Surrogate-model predictions for known or invented materials (not calculations).

compound & space group & system & theory & remark & result \\
\hline
Hf5Ru4Cu & P-31m & - & ML-r2SCAN & - & plasma frequency 3.7 eV \\
hexagonal PrCdAl & P6̄2m & - & ML-r2SCAN & - & plasma frequency 1.6 eV \\
rhombohedral NaAlO₂ & R3̄m & - & ML-r2SCAN & - & me* 0.4 m₀ \\
a-Ag–Ge–P–Se (60 at.% Ag, 20 at.% Ge, 12 at.% P and 8 at.% Se) & - & - & ML-r2SCAN+rVV10 & a learned potential made the glass & density (d) 7.8 g/cm^3 \\
monoclinic YMg₆Zr₃Zn₁₇Pt₄ & Cm & - & ML-r2SCAN & - & plasma frequency 3.0 eV \\
Cd/HfO₂ & - & - & ML-r2SCAN & a learned potential made the glass; this method failed a lab check & WF_eff 3.8 eV \\
amorphous Mg46Si43Ti11 oxynitride with 31% N & - & - & ML-HSE06 & a learned potential made the glass & predicted gap with tail states 3.5 eV \\
IY2O6 & P-1 & - & ML-HSE06 & - & formation energy from the elements -2.2 eV atom⁻¹ \\
(201)-oriented orthorhombic Th₃Al₂C surface & Cmmm & - & ML-r2SCAN & - & workfunction 3.2 eV \\
tetragonal CdGeP₂ & I4̄2d & carbon atom occupying a phosphorus lattice site (C_P) & ML-r2SCAN with HSE06 band edges & further charges may be stable & acceptor ionization energy (0/−) 0.0 eV \\
rhombohedral Cr₃Pt₇Ga₆ & R32 & - & ML-r2SCAN & - & formation energy from the elements -0.6 eV atom⁻¹ \\
(11̄0)-oriented triclinic C₁₇H₁₅BrO₂S surface & P1̄ & - & ML-r2SCAN & - & specific surface energy 0.0 J m-2 \\
trigonal CaY₃Zr₂Ga₂ & P3̄m1 & neutral yttrium monovacancy (V_Y), Y-rich & ML-r2SCAN & - & formation energy E_f 1.3 eV \\
orthorhombic In₂Ga₄Si₅W₃ & Fdd2 & - & ML-r2SCAN & - & shear modulus 87 GPa \\
a-ZnSnSiOx (Zn:Sn:Si = 62:32:6) & - & - & ML-r2SCAN+rVV10 & a learned potential made the glass & density (d) 5.8 g/cm^3 \\
orthorhombic TaPd₂ & Immm & Pd–Ta exchange defect, charge: 0 & ML-r2SCAN & - & formation energy of a close antisite pair 1.5 eV \\